Task: estimate the ML-r2SCAN+rVV10 result for strontium(001) bonded to calcium fluoride (110) (remark: this method failed a lab check).
Answer: work of separation W_sep 0.57 J m⁻²